A fitted model's guesses for real and hypothetical materials (not calculations).

With ML-r²SCAN, we obtain for orthorhombic CrPt<sub>2</sub>Si<sub>3</sub> (space group Pmc2<sub>1</sub>) a longitudinal wave speed c<sub>L</sub> of 5.58 km s⁻¹.

With ML-r²SCAN, we obtain for hexagonal Y<sub>10</sub>Ge<sub>3</sub>Te<sub>3</sub> (space group P-62m) a longitudinal wave speed c<sub>L</sub> of 4.63 km s⁻¹.

Calculations on triclinic C<sub>28</sub>H<sub>38</sub>Cl<sub>2</sub>Cu<sub>2</sub>Ge<sub>2</sub>P<sub>2</sub>CeS<sub>2</sub> (space group P-1) with ML-r2SCAN+rVV10 yield a longitudinal wave speed c<sub>L</sub> of 3.31 km s⁻¹.

Calculations on tetragonal BaZn<sub>6</sub>Ga<sub>2</sub> (space group P4/mmm) with ML-r²SCAN yield a longitudinal wave speed c<sub>L</sub> of 3.98 km s⁻¹.